Every entry in this file is a machine-learned estimate of what the listed functional would return, not a calculated or measured result. Some random noise has been added.

Turning to the In(101)/baddeleyite-type HfO2(-111) interface after the addition of C at a coverage of 1.23 ML (remark: not checked against measurements), the ML-estimated r2SCAN relaxed separation work amounts to 0.49 J/m².
The table lists the ML-estimated r2SCAN+rVV10 relaxed separation work (lower of the values for leaving the impurity on the film or on the substrate) for the interface between Mo(110) and Si-ended FeSi-type CoSi(111) containing Zr at a coverage of 0.57 ML (remark: this method has passed no lab check, and failed one on pairs that react) as 4.67 J/m².
In this work, the relaxed separation work (lower of the values for leaving the impurity on the film or on the substrate) for the Au(001)/W2C(101) (ζ-Fe2N structure) interface after the addition of 10.6 Al atoms per square nanometre (remark: not checked against measurements) at the ML-estimated r2SCAN level is 2.52 J/m2.
For the relaxed separation energy per unit area of Ru(0001)/fluorite-type SrF2(110) with N at a coverage of 3/4 ML between film and substrate (remark: not checked against measurements), ML-estimated r2SCAN yields 0.0 J/m2.
In the ML-estimated r2SCAN+rVV10 description of an overlayer of Au(001) on CuAl2-type W2B(101) with B at 10.5 atoms per nm² at the buried interface (remark: this method has passed no lab check, and failed one on pairs that react), the relaxed separation work (lower of the values for leaving the impurity on the film or on the substrate) is about 2.6 J/m2.
Within ML-estimated r2SCAN, the relaxed work of separation (impurity left on the energetically preferred surface) for an interface holding an amount of C equivalent to 0.82 ML between In(101) and TaN-ended ε-Fe2N-type Ta2N(11-21) (remark: not checked against measurements) comes to 0.8 J/m².
Property: film-substrate work of separation (including relaxation, with the impurity remaining on the surface where it is more stable); system: Mo(110)/Mo-ended Mo2B(001) (CuAl2 structure) with 8.2 atoms of B per square nanometre between film and substrate (remark: not checked against measurements); ML-estimated r2SCAN value: about 4.9 J/m².
ML-estimated r2SCAN+rVV10 predicts the work of adhesion (energy per area to part the interface into relaxed surfaces, leaving the impurity where the energy is lower) for the Os(0001)/rutile-type TiO2(100) stack with H impurities at 1.0e15 cm⁻² between the layers (remark: this method failed a lab check: a work of adhesion's change between two substrates) to be 0.6 J/m².
As for a layer of W(110) on a substrate of Sr-ended SrVO3(001) (cubic perovskite structure) with N at an areal density of 4.6 nm^-2 sandwiched between them (remark: this method has passed no lab check, and failed one on pairs that react), the relaxed separation work (lower of the values for leaving the impurity on the film or on the substrate) with ML-estimated r2SCAN+rVV10 comes out at 1.2 J/m².
For Pb(001) in contact with NiSi(011) (MnP structure) across an interface containing F at 12.6 atoms per nm² (remark: not checked against measurements), the relaxed separation work (lower of the values for leaving the impurity on the film or on the substrate) at the ML-estimated r2SCAN level of theory is 0.3 J/m².
For Tl(0001)/B-ended aluminium diboride-type TaB2(0001) with S at an areal density of 8.1 nm^-2 between film and substrate (remark: not checked against measurements), the work of adhesion (energy per area to part the interface into relaxed surfaces, leaving the impurity where the energy is lower) expected from ML-estimated r2SCAN is 0.3 J/m².
